# Neural-network predictions for known or invented materials (not calculations)

- BaPdSi [P63/mmc]: ML-r2SCAN meta-GGA isochoric specific heat at 298 K 0.262 J/(g K)
- Ni2Pd8PtRh [R3m]: ML-r²SCAN+rVV10 interband ε2 (1 eV) 50.3
- Sc4NiCaS8 [R3m]: ML-r²SCAN+U mean field temperature 15.8 K
- TiCrO2N [Pc]: ML-r²SCAN+rVV10 electron mass (along c) 2.55 m_e
- In2Hg4Zr3 [C2/m]: ML-r2SCAN meta-GGA Debye temperature 238 K
- Ga6AuRhBa2 [Pmn21]: ML-r2SCAN meta-GGA colour CIELAB (L*) 79.4
- Mn4Tl2Ba2O11 [Cmmm]: ML-r²SCAN+U shifted to the HSE06 gap predicted onset above band gap 0.363 eV
- LiSr6Rb6As3P6 [Cc]: ML-r²SCAN+rVV10 hole mass (along c) 2.07 m_e
- FeZr2Ti5 [Pbam]: ML-r2SCAN meta-GGA magnetisation 0.019 T
- RhLiSe2 [R-3m]: ML-r2SCAN meta-GGA mean longitudinal polar phonon 24.0 meV
- Al3TeS2 [Cm]: ML-r²SCAN+rVV10 isochoric specific heat at 298 K 0.473 J/(g K)
- Ni4Au3Y3 [Pnnm]: ML-r2SCAN meta-GGA predicted least direct gap slope with log volume 0.09 eV
- SrYZn4Cu2 [P-3m1]: ML-r2SCAN meta-GGA resistivity times mean free path 13.5 ×10⁻¹⁶ Ω m²
- Ba2GeS4 [Pnma]: ML-r²SCAN+rVV10 widest phonon gap 106 cm-1
- ZnHfP [P3]: ML-r2SCAN meta-GGA density 9.05 g/cm³
- Zr2Y3Ce3K6S16 [Pmc21]: ML-r²SCAN+rVV10 minimum lattice thermal conductivity 0.666 W/(m K)